| compound | theory | remark | work of adhesion (at most twice the metal's surface energy) [J/m²] |
|---|---|---|---|
| Ir (111)–TiC (110) (rock salt structure) interface | ML-r2SCAN+rVV10 | this method failed a lab check | 5 |
| Pt (001)–SnO2 (100) (rutile structure) interface | ML-r2SCAN+rVV10 | this method failed a lab check | 1.5 |
| CuZn (110)–Ti-terminated Ti2SnC (0001) (211 MAX structure) interface | ML-r2SCAN+rVV10 | this method failed a lab check | 3.2 |
| Al3Sc(111) on Y2O3(110) (bixbyite structure) | ML-r2SCAN+rVV10 | this method failed a lab check | 1.2 |
| Ca (111)–NiGe (111) (MnP structure) interface | ML-r2SCAN+rVV10 | this method failed a lab check | 1.1 |
| Sn (100)–C-terminated Ti3AlC (111) (antiperovskite structure) interface | ML-r2SCAN+rVV10 | this method failed a lab check | 1.1 |
| CuAu(101) on NiSi2(111) (fluorite structure) | ML-r2SCAN+rVV10 | this method failed a lab check | 2.5 |
| Cu (111)–BaO-terminated BaSnO3 (001) (cubic perovskite structure) interface | ML-r2SCAN+rVV10 | this method failed a lab check | 0.7 |
| Al3Sc (111)–TiO2 (100) (rutile structure) interface | ML-r2SCAN+rVV10 | this method failed a lab check | 1.3 |
| Re (0001)–NaF (001) (rock salt structure) interface | ML-r2SCAN+rVV10 | this method failed a lab check | 0.41 |
| Cr (110)–Ta2B (101) (CuAl2 structure) interface | ML-r2SCAN+rVV10 | this method failed a lab check | 4.4 |
| TiN (001)–O-terminated PtCoO2 (0001) (delafossite structure) interface | ML-r2SCAN+rVV10 | this method failed a lab check | 2.8 |
| Sn(100) on PbWO4(101) (scheelite structure) | ML-r2SCAN+rVV10 | this method failed a lab check | 0.38 |
| Ag (111)–CaSnO3 (001) (orthorhombic perovskite structure) interface | ML-r2SCAN+rVV10 | this method failed a lab check | 1.0 |
| Cr (110)–PtCoO2 (11−20) (delafossite structure) interface | ML-r2SCAN+rVV10 | this method failed a lab check | 3.8 |
| Bi (0001)–LaAlO3 (11−20) (rhombohedral perovskite structure) interface | ML-r2SCAN+rVV10 | this method failed a lab check | 0.39 |
| Cu(111) on CaTiO3(001) (orthorhombic perovskite structure) | ML-r2SCAN+rVV10 | this method failed a lab check | 0.9 |
| Al (001)–Sr-terminated SrHfO3 (010) (orthorhombic perovskite structure) interface | ML-r2SCAN+rVV10 | this method failed a lab check | 1.0 |
| Os (0001)–IrSi (010) (MnP structure) interface | ML-r2SCAN+rVV10 | this method failed a lab check | 4.6 |
| Zn(0001) on WSi2(110) (molybdenum disilicide structure) | ML-r2SCAN+rVV10 | this method failed a lab check | 1.2 |
| Ag (111)–MgB-terminated MgB2 (10−14) (aluminium diboride structure) interface | ML-r2SCAN+rVV10 | this method failed a lab check | 1.9 |
| Ga(010) on CaO(110) (rock salt structure) | ML-r2SCAN+rVV10 | this method failed a lab check | 1.5 |
| RuAl (110)–Hf-terminated SrHfO3 (010) (orthorhombic perovskite structure) interface | ML-r2SCAN+rVV10 | this method failed a lab check | 1.5 |
| Pd(111) on TaC(110) (rock salt structure) | ML-r2SCAN+rVV10 | this method failed a lab check | 3.8 |
| Cu(001) on BeO(10−10) (wurtzite structure) | ML-r2SCAN+rVV10 | this method failed a lab check | 0.7 |
| Al(111) on KMgF3(110) (cubic perovskite structure) | ML-r2SCAN+rVV10 | this method failed a lab check | 0.49 |
| Co(0001) on SrF2(111) (fluorite structure) | ML-r2SCAN+rVV10 | this method failed a lab check | 0.5 |
| Ce (111)–MgO (110) (rock salt structure) interface | ML-r2SCAN+rVV10 | this method failed a lab check | 2.1 |
| Y(0001) on WO3(−101) (monoclinic tungsten trioxide structure) | ML-r2SCAN+rVV10 | this method failed a lab check | 2.1 |
| CuAu (101)–Al2SiO5 (001) (andalusite structure) interface | ML-r2SCAN+rVV10 | this method failed a lab check | 0.8 |
| NiAl (110)–YF3 (111) (β-YF3 structure) interface | ML-r2SCAN+rVV10 | this method failed a lab check | 0.6 |
| Sc (0001)–Ti-terminated Ti2AlC (0001) (211 MAX structure) interface | ML-r2SCAN+rVV10 | this method failed a lab check | 3.1 |